Rough figures, taken from calculations and perturbed at random.

The short answer is that the approximate r2SCAN+rVV10 with HSE06 band edges conduction band lineup (film measured from the substrate) for BaBiO3 (20-1) [C2/m] grown on NiBr2 (0001) [R-3m] is -0.70 eV.
Modelling Ga2AsP (001) [P-4m2] [zincblende (100)] grown on ZnGa2Se4 (100) [I-4] with approximate r2SCAN+rVV10 with HSE06 band edges, one finds that the valence band lineup (film measured from the substrate) is about 1.6 eV.
For the mean segregation energy ΔE_seg per point defect for the C-decorated Ru (10-11) grain boundary (interstitial site 3 + loose substitutional site, 2× cell), the approximate r2SCAN (Ansatz, on a learned potential's structure, mesh ang: 32) value is 0.57 eV.
If approximate r2SCAN is used for Au-vacancy-assisted migration of Au-site Ag in Au (gold), the resulting Qd is about 0.88 eV.
We consider a Ge atom occupying a Zr lattice site adjacent to a F atom occupying an O lattice site in monoclinic zirconia (No. 14), for which the approximate r2SCAN binding energy Eb (F_O^{•} + Ge_Zr^{×} → (F_O-Ge_Zr)^{•}, > 0 is attractive) is about 0.33 eV.
If you need the interface segregation energy E_seg with respect to bulk Ge for interstitial Cu at the Ge/Si(001) interface (1.69×10¹⁴ per cm²) (remark: another sort of site lies lower), approximate r2SCAN gives -0.6 eV.
The short answer is that the approximate PBE0 E(+2/+1) - E_VBM for a Si atom occupying a Zr lattice site adjacent to an Al atom occupying a Zr lattice site in m-zirconia (remark: the host may rearrange around Al_Zr–Si_Zr(+1); the host may rearrange around Al_Zr–Si_Zr(+2)) is about 0.73 eV.
